Properties predicted by machine learning for real and hypothetical materials (not first-principles results).

Formula & Space group & System & Theory & γ_surf [J/m2] \\
\hline
Al & - & (100) facet & ML-r2SCAN & 1.11 \\
tetragonal Rh2FeMg & #123 & (001) facet & ML-r2SCAN & 1.96 \\
cubic S4SiO8 & #216 & (110) facet & ML-r2SCAN & 0.09 \\
orthorhombic ScB3O6 & #72 & (010) facet & ML-r2SCAN & 0.56 \\
tetragonal Pt2Rh4Ce2B & #123 & (211) facet & ML-r2SCAN & 1.82 \\
tetragonal CZrO4 & #88 & (110) facet & ML-r²SCAN+rVV10 & 1.02 \\
tetragonal CdZnBe2Se4 & #111 & (112) facet & ML-r²SCAN+rVV10 & 0.55 \\
Co2Ni4Ge3 & Pnma & (100) surface & ML-PBEsol & 1.77 \\
Sn5O6 & P21/c & (10-2) surface & ML-r2SCAN & 0.29 \\
NbBi2Sb & Cm & (001) surface & ML-r²SCAN+rVV10 & 0.36 \\
Y2Co3Ga4 & Fmmm & (102) surface & ML-PBEsol & 1.56 \\
Zr6Fe3CuGe8C & P1 & (11-3) surface & ML-PBEsol & 1.70 \\